# Learned estimates of DFT results for real and hypothetical materials (not first-principles results)

| Formula | Functional | Remark | Hole barrier from the first layer into the second [eV] |
|---|---|---|---|
| In0.0625Al0.9375As0.6875P0.3125–Al0.5625Ga0.4375As0.9375Sb0.0625 heterointerface, coherently strained to (001)-oriented In0.0625Al0.9375P | ML-HSE06 with spin–orbit coupling | this method failed a lab check | -0.54 |
| Cd0.625Mg0.375S0.5625Te0.4375–MgSe0.875Te0.125 heterointerface, coherently strained to (001)-oriented Zn0.25Cd0.75Se | ML-HSE06 with spin–orbit coupling | this method failed a lab check | 0.72 |
| Zn0.5625Cd0.4375Se/Hg0.1875Zn0.5Cd0.3125Se on GaSb(110) | ML-HSE06 with spin–orbit coupling | this method failed a lab check | -0.11 |
| Si0.25Ge0.75/In0.0625Al0.1875Ga0.75As0.75P0.25 on Ge(001) | ML-HSE06 with spin–orbit coupling | this method failed a lab check | 0.55 |
| In0.9375Al0.0625As–InP heterointerface, coherently strained to (110)-oriented Al0.1875Ga0.8125Sb | ML-HSE06 with spin–orbit coupling | this method failed a lab check | 0.25 |
| Zn0.3125Cd0.6875Se–InP heterointerface, coherently strained to (110)-oriented InP | ML-HSE06 with spin–orbit coupling | this method failed a lab check | -0.33 |
| Si0.03125Ge0.96875–Al heterointerface, coherently strained to (001)-oriented Si | ML-HSE06 with spin–orbit coupling | this method failed a lab check | 1.16 |
| InP/In0.3125Ga0.6875As0.5Sb0.5 on InP(001) | ML-HSE06 with spin–orbit coupling | this method failed a lab check | -0.94 |
| Hg0.5625Mg0.4375S0.625Se0.375–In0.5Ga0.5As heterointerface, coherently strained to (001)-oriented In0.5Ga0.5As | ML-HSE06 with spin–orbit coupling | this method failed a lab check | -0.97 |
| Ge0.96875Sn0.03125/Si0.8125Ge0.1875 on Si0.90625Sn0.09375(001) | ML-HSE06 with spin–orbit coupling | this method failed a lab check | 0.79 |
| GaAs0.5625Sb0.4375/Cd0.8125Mg0.1875S on In0.75Al0.25P(001) | ML-HSE06 with spin–orbit coupling | this method failed a lab check | 1.97 |
| AlAs–Al0.4375Ga0.5625As heterointerface, coherently strained to (001)-oriented Si | ML-HSE06 with spin–orbit coupling | this method failed a lab check | -0.33 |
| Zn0.375Cd0.625Se–CdS0.75Se0.25 heterointerface, coherently strained to (001)-oriented GaAs | ML-HSE06 with spin–orbit coupling | this method failed a lab check | 0.43 |
| Cd0.1875Mg0.8125S–In0.1875Al0.3125Ga0.5As heterointerface, coherently strained to (110)-oriented GaAs | ML-HSE06 with spin–orbit coupling | this method failed a lab check | -2.27 |
| In0.75Al0.25P–GaSb heterointerface, coherently strained to (001)-oriented GaSb | ML-HSE06 with spin–orbit coupling | this method failed a lab check | -0.85 |
| AlAs–Zn0.4375Mg0.5625Se heterointerface, coherently strained to (001)-oriented In0.4375Ga0.5625As | ML-HSE06 with spin–orbit coupling | this method failed a lab check | 1.07 |
| In0.3125Ga0.6875As0.875P0.125–AlAs0.5625Sb0.4375 heterointerface, coherently strained to (001)-oriented GaAs | ML-HSE06 with spin–orbit coupling | this method failed a lab check | -0.11 |
| Ge/GaP0.8125Sb0.1875 on GaP(001) | ML-HSE06 with spin–orbit coupling | this method failed a lab check | 0.68 |
| InAs–In0.4375Al0.5625Sb heterointerface, coherently strained to (001)-oriented GaSb | ML-HSE06 with spin–orbit coupling | this method failed a lab check | -0.51 |
| AlAs–In0.125Al0.625Ga0.25As heterointerface, coherently strained to (110)-oriented GaP | ML-HSE06 with spin–orbit coupling | this method failed a lab check | -0.30 |
| Al0.125Ga0.875As–In0.0625Ga0.9375Sb heterointerface, coherently strained to (001)-oriented GaAs | ML-HSE06 with spin–orbit coupling | this method failed a lab check | -1.25 |
| InAs/In0.125Al0.875As0.5Sb0.5 on In0.8125Ga0.1875As(001) | ML-HSE06 with spin–orbit coupling | this method failed a lab check | 0.04 |
| In0.1875Al0.25Ga0.5625As–In0.8125Al0.1875P heterointerface, coherently strained to (001)-oriented GaAs | ML-HSE06 with spin–orbit coupling | this method failed a lab check | 0.41 |
| InAs0.875P0.125–AlAs0.3125P0.4375Sb0.25 heterointerface, coherently strained to (001)-oriented GaSb | ML-HSE06 with spin–orbit coupling | this method failed a lab check | -0.02 |